| Formula | Space group | Case | Functional | Remark | Result |
|---|---|---|---|---|---|
| anti-Ruddlesden–Popper Ca₄Bi₂O(001)/GaSe(0001) [P6₃/mmc] heterointerface | - | - | ML-r2SCAN+rVV10 with HSE06 band edges | - | valence-band offset (film minus the substrate) 1.87 eV |
| interface between Ca and CdZnTe₂(110) | - | - | ML-r2SCAN | - | interfacial energy -3.71 J m⁻² |
| amorphous Ge₀.₃₄Si₀.₀₂Se₀.₂S₀.₄₄ | - | - | ML-HSE06 | a learned potential made the glass | estimated bandgap without tail states 2.54 eV |
| Ga1 O6 Sb1 Ti1 | P2₁2₁2 | - | ML-r2SCAN+rVV10 | - | K0 217 GPa |
| NaInSiF6 | P312 | - | ML-HSE06 | - | estimated energy gap 5.31 eV |
| junction between β-AlₓIn₁₋ₓGaO₃ (x = 0.75) and β-(AlₓGa₁₋ₓ)₂O₃ (x = 0.75) on a (001) β-Sc₀.₇₅Ga₁.₂₅O₃ substrate | - | - | an ML model of a dielectric-dependent hybrid + SOC | this method failed a lab check | valence-band offset (first layer minus the second layer) 0.25 eV |
| bismuth pentafluoride (BiF₅) | I4/m | Pb on the Bi site | ML-DD-RSH-CAM | further charges may be stable | transition level ε(-/0) measured from the VBM 4.28 eV |
| Hf3 N3 O3 Y1 | R3̄ | H at an interstitial site | ML-DD-RSH-CAM | further charges may be stable | transition level ε(0/+) measured from the VBM 3.23 eV |
| Ba2 Nb1 Np1 O6 | C2/m | (001) face | ML-r2SCAN | - | E_vac − EF 2.00 eV |
| Sn2 Th1 | Cmcm | (001) face | ML-r2SCAN+rVV10 | - | E_vac − EF 3.87 eV |
| interface between ZrOs₂ and Ge(110) | - | - | ML-r2SCAN with HSE06 band edges | this method failed a lab check | Schottky barrier height for electrons 0.45 eV |
| La3AlN | Pm-3m | Al and La on each other's sites, charge: 0 | ML-r2SCAN+rVV10 | - | close anti-site pair energy 3.95 eV |
| Ni(001) in contact with Ga₂O₃(011̄2) (corundum structure) | - | - | ML-r2SCAN+rVV10 with HSE06 band edges | - | Schottky barrier height for electrons 1.41 eV |
| Ba3 Mo1 O9 Ta2 | P3̄m1 | - | ML-r2SCAN+U | - | modulus of rigidity 97 GPa |
| interface between GdB₂ and diamond(001) | - | - | ML-r2SCAN with HSE06 band edges | this method failed a lab check; 4f levels left out | Schottky barrier height for electrons 4.18 eV |
| Ag(111) contact to ML GaTe | - | - | ML-r2SCAN+rVV10 with HSE06 band edges | this method failed a lab check | Schottky barrier height for electrons 0.42 eV |
| PtTe2 on ZnS(001) | - | - | ML-r2SCAN | - | interfacial energy 0.83 J m⁻² |
| W(110) in contact with Sr-terminated SrHfO₃(101) (orthorhombic perovskite structure) | - | - | ML-r2SCAN+rVV10 with HSE06 band edges | - | Schottky barrier height for electrons 1.63 eV |
| MgZrPd6 | Pmmm | - | ML-r2SCAN | - | K0 159 GPa |
| nickel phosphate (Ni₃(PO₄)₂) | P1̄ | at 300 K | ML-r2SCAN+U | - | κ_lat without phonon-isotope scattering 5.6 W m⁻¹ K⁻¹ |
| Cu2 S3 Te1 Zn1 Zr1 | P1 | - | ML-r2SCANh | - | total (electronic + ionic) dielectric constant 10.2 |
| amorphous Hf₀.₆₃Ba₀.₃₂Ca₀.₀₅O₁.₆₃ | - | - | ML-r2SCAN+rVV10 | a learned potential made the glass | formation energy -3.59 eV atom⁻¹ |
| Ce2Ru2Al | Cmce | (131) surface | ML-RPBE | - | adsorption energy of atomic sulfur at the GGA-RPBE level -2.54 eV |
| Ga3 Pd2 Rh1 Sc3 | P6̄2m | - | ML-r2SCAN | - | K0 122 GPa |
| As1 Cu1 O1 Pd1 | P4/nmm | Pd and Cu on each other's sites, charge: 0 | ML-r2SCAN | - | close anti-site pair energy 0.73 eV |
| Ca1 F12 Sb2 | P1̄ | - | ML-r2SCAN+U+rVV10 | - | estimated energy gap 5.85 eV |
| junction between CaSnO₃ and SrHfO₃ on a (001) SrSn₀.₅Ti₀.₅O₃ substrate | - | - | an ML model of a dielectric-dependent hybrid + SOC | this method failed a lab check | valence-band offset (first layer minus the second layer) -0.34 eV |
| La3 N6 V2 | I4/mmm | - | ML-r2SCAN | - | estimated energy gap 0.00 eV |
| B2 ErMg(100) on cubic ZnSe(100) | - | - | ML-r2SCAN+rVV10 | this method failed a lab check | separation work 2.73 J m⁻² |
| amorphous Si67Ca21O12 oxynitride with 60% N | - | - | ML-r2SCAN+rVV10 | a learned potential made the glass | dens. 2.92 g/cm3 |
| Ga3TiO6 | C2/m | (110) surface | ML-r2SCAN+U+rVV10 | - | E_vac − E_VBM 5.08 eV |
| Ti7FeTeO19 | Pc | - | ML-r2SCAN | - | K0 179 GPa |